Task: estimate the ML-r2SCAN+D3 result for amorphous Si16Sb12Te72 (remark: a learned potential made the glass).
Answer: estimated Eg (without band tails) 1.11 eV